Estimates for ideal, clean interfaces

[surrogate r2SCAN+rVV10] C2/m Ni3Sn4(100) on Pm-3m ErMg(100): work of separation = 3.33 J/m²
[surrogate r2SCAN+rVV10] Na2PtO2(001) (Immm) on a KCl(110) (Fm-3m) substrate: work of separation = 0.48 J/m²
[surrogate r2SCAN+rVV10] Ag(111) (Fm-3m) on a C(100) (Fd-3m) substrate (remark: this method failed a lab check: work of separation): work of separation = 1.61 J/m²
[surrogate r2SCAN+rVV10] Ti(0001) (P63/mmc) on a Ba4As2O(101) (I4/mmm) substrate (remark: this method failed a lab check: work of separation): work of separation = 1.48 J/m²
[surrogate r2SCAN+rVV10] Au(111) (Fm-3m) on a RbErO2(10-14) (R-3m) substrate (remark: this method failed a lab check: work of separation): work of separation = 0.77 J/m²
[surrogate r2SCAN+rVV10] InSe(0001) (R3m) on a Rb2O(100) (Fm-3m) substrate: work of separation = 0.31 J/m²
[surrogate r2SCAN+rVV10] Fm-3m Cu(100) on P63/mmc Sr(0001): work of separation = 1.93 J/m²
[surrogate r2SCAN+rVV10] NbTe4(100) (P4/mcc) on a Ba2ZrO4(001) (I4/mmm) substrate (remark: this method failed a lab check: work of separation): work of separation = 0.45 J/m²